BaSb2S4(010) surface (space group Cmcm, no. 63), from the bulk band edges by ML-r2SCAN+rVV10 -> ionisation energy 4.8 eV
C9H6O3Te (space group P21/m, no. 11) by ML-HSE -> predicted E_gap 3.0 eV
Co41Nb12Ni26Si21 glass by ML-r²SCAN (remark: a learned potential made the glass) -> formation energy E_f -0.2 eV atom⁻¹
Sc2ZnO4 spinel, Al at the Zn position, at the allowed chemical potentials that minimize its formation energy by ML-r2SCAN with HSE06 band edges (remark: further charges may be stable) -> defect formation energy E^f for a mid-gap Fermi level -0.3 eV
B8Co88Cr4 glass by ML-r²SCAN (remark: a learned potential made the glass; the modulus is about 15% above a fully relaxed glass's) -> E-modulus 159 GPa
GaY3Ge3N8 (space group P21/c, no. 14), paired Y-on-Ga and Ga-on-Y antisites, charge: 0 by ML-r²SCAN -> E_f (close antisite pair) 2.2 eV
Sn16MnCa47O16 (space group I4/mmm, no. 139) by ML-r²SCAN -> enthalpy of formation -1.7 eV atom⁻¹
single-layer BiOBr/Cu (100) interface by ML-r2SCAN+rVV10 -> unrelaxed W_sep 0.5 J/m^2
Pt6Zn2B (space group Fm-3m), (100) surface by ML-r²SCAN -> E_surf 1.7 J/m^2
Ga4Ba3Ge2 (space group C2/m, no. 12) by ML-r²SCAN -> predicted E_gap 0.0 eV
NbFeO4 (space group P2/c, no. 13) by ML-r2SCAN+U, with HSE06's ε∞ -> static dielectric constant ε0 30
Pm-3m TbHg(111) on R-3m Ba3As2O8(0001) by ML-r2SCAN+rVV10 with HSE06 band edges (remark: this method failed a lab check; 4f levels left out) -> Schottky barrier height for electrons 0.5 eV
interface between Ta (110) and In2O3 (11−20) (corundum structure) by ML-r2SCAN+rVV10 (remark: this method failed a lab check) -> W_sep 4.0 J/m^2
single-layer ZrS3/In (101) interface by ML-r2SCAN+rVV10 with HSE06 band edges (remark: this method failed a lab check) -> Schottky barrier height for electrons 0.0 eV
Al0.44Nb0.31Hf0.25O1.935 glass by ML-r²SCAN (remark: a learned potential made the glass) -> static relative permittivity εr 15
Cmcm YGe(111) on P-43n Ag3PO4(100) by ML-r2SCAN+rVV10 with HSE06 band edges (remark: this method failed a lab check) -> Schottky barrier height for electrons 0.2 eV
LiCdSiAgO4 (space group Pca21, no. 29) by ML-HSEsol -> enthalpy of formation -1.9 eV atom⁻¹
Pr3TaSi7GeSe4 (space group Pm) by ML-r²SCAN (remark: 4f levels left out) -> predicted E_gap 0.0 eV
β-(Al0.75In0.25)2O3/β-Al0.5In0.5GaO3 heterostructure, coherently strained to (010)-oriented β-Ga2O3 by an ML model of a dielectric-dependent hybrid + spin-orbit coupling (remark: this method failed a lab check) -> valence band lineup (first layer measured from the second layer) -0.4 eV
Ga2BeSiN4 (space group Pmn21, no. 31) by ML-r²SCAN -> r2SCAN-calculated ε_inf 4.8
Al0.46Si0.28Sr0.26O1.51 glass by ML-HSE (remark: a learned potential made the glass) -> predicted electronic gap counting tail states 5.3 eV
Mn3N2 (space group Cmmm, no. 65) by ML-r²SCAN -> shear modulus G 84 GPa
YScO3/CaHf0.5Sn0.5O3 heterostructure, coherently strained to (001)-oriented PbHfO3 by an ML model of a dielectric-dependent hybrid + spin-orbit coupling (remark: this method failed a lab check) -> valence band lineup (first layer measured from the second layer) 0.7 eV
As39Sb20Se41 glass by ML-r2SCAN+rVV10 (remark: a learned potential made the glass) -> E-modulus 20 GPa